{"formula": "YGa₂N₃", "sg": "Imm2", "case": "Si incorporated on the Ga sublattice", "xc": "ML-r2SCAN with HSE06 band edges", "remark": "further charges may be stable", "donor ionization energy (+1/0) [eV]": 0.0}
{"formula": "Rh₅Ir₁₁Co₃Nb₃Ta", "sg": "Pmmm", "xc": "ML-r2SCAN meta-GGA", "spin polarization P of the electric current [%]": -2}
{"formula": "Mn₄Al₂Zn₂InBIr₂", "sg": "P-1", "xc": "ML-r2SCAN meta-GGA", "DOS at the Fermi level [per eV per atom]": 0.33}
{"formula": "Rh₉Pt₈Ni₇", "sg": "P-6", "xc": "ML-r2SCAN meta-GGA", "stiffness matrix element C44 [GPa]": 110}
{"formula": "Sr3Mg3Nb4O16", "sg": "P-3c1", "case": "at 300 K", "xc": "ML-r2SCAN meta-GGA", "Wigner coherence term as a percentage of total κL": 23}
{"formula": "Co₇Fe₃Ca₉K₁₂O₂₈(010)", "sg": "P1", "case": "from the bulk band edges", "xc": "ML-r2SCAN meta-GGA", "E_vac − E_CBM [eV]": 1.8}
{"formula": "CoAl(110) on ZrN(110) (rock salt structure)", "xc": "ML-r2SCAN+rVV10", "remark": "this method failed a lab check", "metal–substrate work of adhesion Wa (not exceeding 2σ_metal) [J m-2]": 3.1}
{"formula": "lanthanum orthoniobate (LaNbO₄)", "sg": "Pbcn", "xc": "ML-r2SCAN meta-GGA", "integrated intensity of the strongest infrared absorption band [km/mol]": 1236}